Estimates, from a fitted model

For each compound: ML-estimated band gap [electron volts]; ML-estimated static dielectric constant; ML-estimated highest phonon frequency [meV]
LiGa0.75In0.25O2 (Pna21, No. 33), 4.83 8.0 88.0
O12 Sr3 Ta3 Y1, 4.53 28.5 108
GeS0.68Se0.32, 1.44 20.7 37.9
Cu3 Mg3 Se8 Si1, 1.80 10.6 53.2
O4 S1 Sm2, 4.09 13.2 105
MgH8Cr0.1S0.9O8, 4.74 5.4 447
H1.96Cl0.04, 13.05 3.03 489
AsCdLi, 0.60 17.2 32.3
ScPdS3Ag, 1.21 19.4 46.2
C1 F6 K4 O1, 7.49 5.6 135
Cr1 O4 Pt1 Tm1, 1.89 13.4 88.5
Cl4 Cs2 Sn1, 3.30 17.2 21.3
Sr7Y6Al2O19, 5.83 17.1 94.5
Gd1 S6 Tm3, 2.08 17.2 42.0
HoCrO2.1N0.9 (Pnma, No. 62), 1.66 18.7 93.1
Cs2AgBiBr2.97I3.03, 2.05 12.5 21.0
In0.7Cd0.07As0.93Te0.3, 0.76 18.2 29.5
Sb1.8Cu0.2S3, 1.28 55 42.4
Cu0.31Hg0.69Se, 0.43 19.8 24.5
Na3.8Cu0.2MgSi2Se6, 2.45 10.3 58.2
Al1 Mn1 S5 V1, 0.94 14.9 55.9
Ba2MoO5, 3.48 16.6 108
K0.95Cs0.05Ag2PS4, 2.93 9.4 66.5
Cd0.94Mg0.06Te, 1.64 10.2 26.1